Surrogate-model predictions

elemental silicon, defect pair of a cobalt interstitial defect and a fluorine interstitial defect (Co_i–F_i) by ML-estimated HSE06 hybrid DFT (remark: shallow levels aren't counted) => (0/+2) charge transition level above the VBM 0.26 eV
zincblende SiGe, defect pair of a manganese-on-germanium substitution and a sodium interstitial defect (Mn_Ge–Na_i), atomically ordered alloy by estimated HSE06 hybrid DFT (remark: shallow levels aren't counted) => (0/+1) charge transition level below the CBM 0.67 eV
4H-SiC, Mn on C's site next to O on C's site by surrogate HSE06 hybrid DFT => pair binding energy for Mn_C× + O_C• -> (Mn_C-O_C)• (positive if bound) 1.65 eV
GeO2 (P3121), vanadium migration by the interstitial mechanism, α-quartz, charge +3 by ML-r2SCAN meta-GGA => migration barrier 0.87 eV
2H-molybdenum(IV) sulfide, defect pair of a lithium-on-molybdenum substitution and a molybdenum monovacancy (Li_Mo–V_Mo) by ML-HSE06 hybrid DFT => pair binding energy for Li_Mo× + V_Mo′ -> (Li_Mo-V_Mo)′ (positive if bound) 2.14 eV
m-hafnium dioxide, defect pair of a beryllium-on-hafnium substitution and a nitrogen interstitial defect (Be_Hf–N_i) by estimated HSE06 hybrid DFT (remark: shallow levels aren't counted) => (0/+1) charge transition level above the VBM 2 eV
zinc(II) sulfide (F-43m, cubic), antimony diffusing interstitially, zinc-blende, +3 charge state by estimated r2SCAN meta-GGA => migration barrier 1.23 eV
SiO2 (P3221), Ag migration by the interstitial mechanism, α-quartz, charge +2 by ML-estimated r2SCAN meta-GGA => migration barrier 0.25 eV
gallium(III) nitride, cobalt diffusing interstitially, neutral by ML-estimated r2SCAN meta-GGA => migration barrier 0.73 eV
scandium(III) oxide (Ia-3, cubic), oxygen-vacancy-assisted migration of oxygen-site tellurium, bixbyite, +2 charge state by ML-predicted r2SCAN meta-GGA => migration barrier 2.57 eV
aluminium nitride, defect pair of a manganese-on-aluminum substitution and an aluminum interstitial (Mn_Al–Al_i) by ML-estimated HSE06 hybrid DFT (remark: shallow levels aren't counted) => (+1/+2) charge transition level above the VBM 3.92 eV
c-indium sesquioxide, defect pair of a carbon-on-oxygen substitution and a chlorine-on-oxygen substitution (C_O–Cl_O) by ML-HSE06 hybrid DFT => pair binding energy for neutral defects (positive if bound) 0.11 eV